Machine-learning estimates for materials that may not exist (not first-principles results)

[ML-r2SCAN] Mg2 O4 Si1 [No. 62], (100) facet: ionization potential = 5.71 eV
[ML-r2SCAN] Bi2 C1 La2 Y2 [No. 139], (100) facet: surface energy σ = 0.76 J m-2